Surrogate-model predictions

## cubic ThGe (100)/hexagonal NiAs (10-10)
surrogate r2SCAN+rVV10 results
work of separation: 1.69 J/m²

## I41/amd GdVO4(100) on F-43m Li2AgSb(110)
surrogate r2SCAN+rVV10 results
work of separation: 1.28 J/m²

## P63/mmc NiSb(10-11) on P4/mmm NbRu(111)
surrogate r2SCAN+rVV10 results
work of separation: 3.75 J/m²

## tetragonal BiOBr (001)/cubic RbF (100)
surrogate r2SCAN+rVV10 results
work of separation: 0.22 J/m²

## I4/m Ti4O5(001) on I-42m V3S(100)
surrogate r2SCAN+rVV10 results
work of separation: 2.75 J/m²

## tetragonal CuAl2 (211)/cubic TiRu (111)
surrogate r2SCAN+rVV10 results
work of separation: 4.63 J/m²

## Pm-3m TbMg(110) on I-42d CuGaSe2(110)
surrogate r2SCAN+rVV10 results
remark: this method failed a lab check: work of separation
work of separation: 1.98 J/m²

## orthorhombic MoGe2 (001)/cubic BaF2 (110)
surrogate r2SCAN+rVV10 results
remark: this method failed a lab check: work of separation
work of separation: 0.68 J/m²

## cubic LiZnP (110)/tetragonal MnF2 (100)
surrogate r2SCAN+rVV10 results
work of separation: 0.82 J/m²

## tetragonal MnF2 (101)/rhombohedral CaPtF6 (01-12)
surrogate r2SCAN+rVV10 results
work of separation: 0.8 J/m²

## hexagonal Mg (10-10)/tetragonal Mg2NF (100)
surrogate r2SCAN+rVV10 results
remark: this method failed a lab check: work of separation
work of separation: 0.92 J/m²

## cubic CoSi (110)/tetragonal Cu2CdGeTe4 (110)
surrogate r2SCAN+rVV10 results
remark: this method failed a lab check: work of separation
work of separation: 1.39 J/m²